Estimated by a model fitted to DFT

1. Pm-3m LuPd(110) on I41md NbAs(001): ML-predicted r²SCAN+rVV10 interface separation energy 3.2 J/m^2
2. P-3m1 CaCd2As2(0001) on F-43m InAs(111)A: ML-predicted r²SCAN+rVV10 interface separation energy 0.7 J/m^2
3. W(110) [Im-3m] deposited on ZnTiO3(10-14) [R-3]: ML-predicted r²SCAN+rVV10 (remark: this method failed a lab check: work of separation) interface separation energy 2.2 J/m^2
4. MgAu(111) [Pm-3m] deposited on Ba2CaWO6(101) [I4/m]: ML-predicted r²SCAN+rVV10 (remark: this method failed a lab check: work of separation) interface separation energy 1.7 J/m^2
5. CoSi2(111) [Fm-3m] deposited on Zr3AlN(010) [Cmcm]: ML-predicted r²SCAN+rVV10 interface separation energy 4.1 J/m^2
6. NdTe(100) [Fm-3m] deposited on Pt(100) [Fm-3m]: ML-predicted r²SCAN+rVV10 interface separation energy 3.1 J/m^2
7. YOF(01-12) [R-3m] deposited on Mg2Si(111) [Fm-3m]: ML-predicted r²SCAN+rVV10 interface separation energy 0.9 J/m^2
8. P63/mmc Hf(10-10) on P63/mmc Re(10-10): ML-predicted r²SCAN+rVV10 interface separation energy 5.3 J/m^2
9. LiGa(111) [Fd-3m] deposited on Co(111) [Fm-3m]: ML-predicted r²SCAN+rVV10 interface separation energy 2.5 J/m^2
10. F-43m TiNiSn(100) on P4/nmm CaHBr(001): ML-predicted r²SCAN+rVV10 interface separation energy 0.4 J/m^2
11. P-6m2 TaN(10-11) on F-43m AlP(110): ML-predicted r²SCAN+rVV10 (remark: this method failed a lab check: work of separation) interface separation energy 2.5 J/m^2
12. RbHoS2(0001) [R-3m] deposited on CaO2H2(0001) [P-3m1]: ML-predicted r²SCAN+rVV10 interface separation energy 0.2 J/m^2
13. NaI(100) [Fm-3m] deposited on Zr3GeO8(001) [I-42m]: ML-predicted r²SCAN+rVV10 interface separation energy 0.3 J/m^2
14. Be(0001)/WSi2(101): ML-predicted r²SCAN+rVV10 (remark: this method has passed no lab check, and failed one on pairs that react) work of interfacial separation per unit area 2.8 J/m^2
15. Ag(001) on Mo2B(101) (CuAl2 structure): ML-predicted r²SCAN+rVV10 (remark: this method has passed no lab check, and failed one on pairs that react) work of interfacial separation per unit area 2.8 J/m^2
16. Ti2O3(0001) [R-3c] deposited on AuZn(111) [Pm-3m]: ML-predicted r²SCAN+rVV10 interface separation energy 1.9 J/m^2